## HfRu (110) [Pm-3m] covered by Cs<sub>2</sub>GeF<sub>6</sub> (111) [Fm-3m]
ML-r2SCAN+rVV10 results
remark: this method failed a lab check
work per unit area to separate the interface into two free surfaces: 0.77 J/m²

## Gd<sub>2</sub>O<sub>3</sub> (110) [Ia-3] covered by BeSiN<sub>2</sub> (100) [Pna2<sub>1</sub>]
ML-r2SCAN+rVV10 results
remark: this method failed a lab check
work per unit area to separate the interface into two free surfaces: 2.29 J/m²